Predictions of a model fitted to DFT for known or invented materials:

With an ML model of the study of adsorption in HSE06 (starting from r²SCAN's structures), we obtain for a (001)-oriented surface of TaBeSi2 (P4/nmm, no. 129) an E_ads(O) from HSE06 of -0.67 eV.

With ML-RPBE, we obtain for a (20-1)-oriented surface of WTe2 (P21/m, no. 11) a H adsorption energy (RPBE) of 0.61 eV.

With ML-r2SCAN, we obtain for the (20-1) surface of Ca2PtSn3 (Cm) a ΔE_H* (r2SCAN) of -0.11 eV.

With ML-BEEF-vdW, on RPBE's structures, we obtain for a (001)-oriented surface of AuMg2 (Cmcm, no. 63) an E_ads(O) from BEEF-vdW of -1.31 eV.

Calculations on a (111)-oriented surface of Ti2AsGe3 (Amm2, no. 38) with ML-RPBE yield a N adsorption energy (RPBE) of -0.23 eV.

Calculations on a (10-1)-oriented surface of Y3BiTe2 (C2/m, no. 12) with ML-RPBE yield an O adsorption energy (RPBE) of -1.15 eV.

Calculations on a (01-18)-oriented surface of VPa3P4 (R-3m, no. 166) with ML-RPBE yield a ΔE_CH3* (RPBE) of 0.57 eV.

Calculations on a (01-18)-oriented surface of UWTa2Co4 (R3m, no. 160) with ML-r2SCAN yield an energy of adsorption of CO (r²SCAN meta-GGA) of -2.76 eV.

Calculations on the (010) surface of MoOsIr2 (Cmcm) with ML-RPBE yield a ΔE_CO* (RPBE) of -1.74 eV.

With ML-RPBE, we obtain for a (010)-oriented surface of Tm2MnFePt (Cmm2, no. 35) a ΔE_OH* (RPBE) of -1.95 eV.

Calculations on the (111) surface of MgRhGe2 (Cmcm) with ML-r2SCAN yield a ΔE_H* (r2SCAN) of -0.12 eV.

Calculations on a (321)-oriented surface of V6FePd (Pm-3, no. 200) with ML-BEEF-vdW, on RPBE's structures yield an E_ads(H) from BEEF-vdW of -0.84 eV.

With ML-RPBE, we obtain for the (100) surface of LaVO4 (I41/amd) a H adsorption energy (RPBE) of 0.35 eV.

Calculations on a (10-2)-oriented surface of SrBi2 (P21/m, no. 11) with ML-r2SCAN yield a ΔE_H* (r2SCAN) of 0.22 eV.

With ML-RPBE, we obtain for a (051)-oriented surface of BaRh2Al3 (C2221, no. 20) an O adsorption energy (RPBE) of -1.66 eV.

With ML-r2SCAN, we obtain for a (20-3)-oriented surface of ZrTiSe3 (C2/m, no. 12) a ΔE_F* (r2SCAN) of -1.67 eV.

Calculations on a (11-23)-oriented surface of Sr2Mg3Cu (R-3m, no. 166) with ML-RPBE yield a ΔE_CO* (RPBE) of -0.98 eV.

With ML-r2SCAN, we obtain for the (103) surface of MgTi4Ni5 (P4/mmm) a ΔE_S* (r2SCAN) of -3.44 eV.

Calculations on the (10-11) surface of Si37C35 (P3m1) with ML-r2SCAN yield a ΔE_Cl* (r2SCAN) of -2.04 eV.

Calculations on the (001) surface of Ti3C2Bi (Immm) with ML-RPBE yield an O adsorption energy (RPBE) of -0.86 eV.

Calculations on the (0001) surface of Zr2Co5ZnB2 (P-31m) with an ML model of the study of adsorption in HSE06 (starting from r²SCAN+rVV10's structures) yield a HSE06 adsorption energy of CO of -2.36 eV.

With ML-r2SCAN, we obtain for a (001)-oriented surface of HfZrSi2 (I41/amd, no. 141) a ΔE_F* (r2SCAN) of -1.55 eV.

With ML-RPBE, we obtain for a (010)-oriented surface of Ba7Sc3O2 (Cmmm, no. 65) a H adsorption energy (RPBE) of -0.66 eV.

Calculations on the (001) surface of Ti2SiAsS2 (P-4m2) with ML-RPBE yield a C adsorption energy (RPBE) of 4.07 eV.

With ML-r2SCAN, we obtain for a (111)-oriented surface of CaPdIn2 (Cmcm, no. 63) a ΔE_H* (r2SCAN) of -0.11 eV.

With ML-r2SCAN, we obtain for a (010)-oriented surface of Y14ZnNi12Ag7 (Cmm2, no. 35) an energy of adsorption of CH3 (r²SCAN meta-GGA) of 0.10 eV.

With ML-RPBE, we obtain for a (011)-oriented surface of LiNb7O12 (P21/c, no. 14) a Cl adsorption energy (RPBE) of -1.69 eV.

With ML-RPBE, we obtain for the (101) surface of Hf3Co2Ag2Sn5Ir3 (Pnma) a N adsorption energy (RPBE) of -0.65 eV.

Calculations on the (001) surface of SiTiPd (Amm2) with ML-r2SCAN yield an energy of adsorption of OH (r²SCAN meta-GGA) of -0.81 eV.

Calculations on a (0001)-oriented surface of La6Y4Rh5 (P-3m1, no. 164) with ML-r2SCAN yield an energy of adsorption of CO (r²SCAN meta-GGA) of -1.98 eV.

Calculations on the (13-1) surface of Rh4SbAs3 (Pm) with ML-RPBE yield an O adsorption energy (RPBE) of 1.27 eV.

With ML-RPBE, we obtain for the (331) surface of LaTaTc2 (Fm-3m) a N adsorption energy (RPBE) of -1.64 eV.